Estimates for ideal, clean interfaces

Ti(10-10) on PdAs2(100); surrogate r2SCAN+rVV10; work of separation (WoS) 3.6 J/m^2
R-3m PdCoO2(0001) on Immm CsS(010); surrogate r2SCAN+rVV10 (remark: this method failed a lab check: work of separation); work of separation (WoS) 1.5 J/m^2
TiB(001) on RuP2(101); surrogate r2SCAN+rVV10 (remark: this method failed a lab check: work of separation); work of separation (WoS) 4.5 J/m^2
Im-3m Ta(100) on Fd-3m SrPd2(111); surrogate r2SCAN+rVV10; work of separation (WoS) 2.6 J/m^2
P6/mmm YGa2(0001) on Pnma IrSi(011); surrogate r2SCAN+rVV10; work of separation (WoS) 3.4 J/m^2
TiAlN2(001) [rock salt (100)] on Mo2GaC(10-12); surrogate r2SCAN+rVV10; work of separation (WoS) 3.1 J/m^2
BiScO3(010) on BaMgF4(010); surrogate r2SCAN+rVV10; work of separation (WoS) 0.8 J/m^2
AgLaOS(001) on LiF(100); surrogate r2SCAN+rVV10; work of separation (WoS) 0.5 J/m^2
RhSi(110) on Ca(100); surrogate r2SCAN+rVV10; work of separation (WoS) 2.4 J/m^2
ZnGeN2(010) on WO3(001); surrogate r2SCAN+rVV10; work of separation (WoS) 0.9 J/m^2
cubic TaN(100) on Pt3Si(10-1); surrogate r2SCAN+rVV10; work of separation (WoS) 2.8 J/m^2
Rb2O(111) on SnO2(101); surrogate r2SCAN+rVV10; work of separation (WoS) 0.8 J/m^2
Mo(110)–CeO2(111) interface; surrogate r2SCAN+rVV10 (remark: this method failed a lab check: a work of adhesion's change between two substrates); interfacial cleavage energy 2.6 J/m^2
CoSi(111) on Th3N4(0001); surrogate r2SCAN+rVV10 (remark: this method failed a lab check: work of separation); work of separation (WoS) 2.4 J/m^2
CuAu(110) on Sm2O2Te(103); surrogate r2SCAN+rVV10 (remark: this method failed a lab check: work of separation); work of separation (WoS) 1.2 J/m^2
Fm-3m DyH2(110) on Pnma MoGe2(001); surrogate r2SCAN+rVV10; work of separation (WoS) 2.1 J/m^2